Estimated by a model fitted to DFT

- R$\bar{3}$m CuCrO$_2$(1$\bar{1}$02) grown on P4mm PbTiO$_3$(210): ML-r2SCAN+rVV10 ideal work of separation 1.4 J/m²
- I4/mcm Ta$_2$Ni(211) grown on Im$\bar{3}$m Ta(110): ML-r2SCAN+rVV10 ideal work of separation 5 J/m²
- Fm$\bar{3}$m AcH$_2$(110) grown on P2$_1$/m Nb$_2$Se$_3$(10$\bar{1}$): ML-r2SCAN+rVV10 ideal work of separation 1.5 J/m²
- P2$_1$/m MoTe$_2$(001) grown on P6$_3$/mmc Ti$_2$GaC(0001): ML-r2SCAN+rVV10 ideal work of separation 2.3 J/m²
- C2/c GdNbO$_4$(110) grown on Cmce KO(110): ML-r2SCAN+rVV10 ideal work of separation 1.3 J/m²
- R-3m Y2C(0001) on Fm-3m SnF3(111): ML-r2SCAN+rVV10 (remark: this method failed a lab check: work of separation) ideal work of separation 4.4 J/m²
- I$\bar{4}$ Ni$_3$P(110) grown on P6/mmm TiB$_2$(10$\bar{1}$2): ML-r2SCAN+rVV10 ideal work of separation 3.7 J/m²
- Pnma Ir$_2$Si(001) grown on Fm$\bar{3}$m KF(100): ML-r2SCAN+rVV10 (remark: this method failed a lab check: work of separation) ideal work of separation 0.4 J/m²
- Cmcm YGe$_3$(021) grown on Pm$\bar{3}$m PdCu$_3$(100): ML-r2SCAN+rVV10 ideal work of separation 2.7 J/m²
- P$\bar{6}$m2 ZrTe(10$\bar{1}$1) grown on Im$\bar{3}$m Li(100): ML-r2SCAN+rVV10 ideal work of separation 1.5 J/m²
- P4/mbm Hf$_3$Ge$_2$(100) grown on Im$\bar{3}$m V(110): ML-r2SCAN+rVV10 ideal work of separation 3.7 J/m²
- Pb(111) on WO3(001) (monoclinic tungsten trioxide structure): ML-r2SCAN+rVV10 (remark: this method failed a lab check: a work of adhesion's change between two substrates) ideal work of separation 0.6 J/m²
- I4$_1$md NbAs(101) grown on P2$_1$2$_1$2$_1$ Rb$_2$S$_5$(001): ML-r2SCAN+rVV10 (remark: this method failed a lab check: work of separation) ideal work of separation 1.9 J/m²
- F$\bar{4}$3m InP(110) grown on Fm$\bar{3}$m K$_2$SnCl$_6$(100): ML-r2SCAN+rVV10 ideal work of separation 0.3 J/m²
- Ru(0001) bonded to Mo-terminated CuAl2-structured Mo$_2$B(001): ML-r2SCAN+rVV10 (remark: this method has passed no lab check, and failed one on pairs that react) ideal work of separation 5.7 J/m²
- P4/mmm PdHg(111) on C2/m SrBi2O4(100): ML-r2SCAN+rVV10 (remark: this method failed a lab check: work of separation) ideal work of separation 0.7 J/m²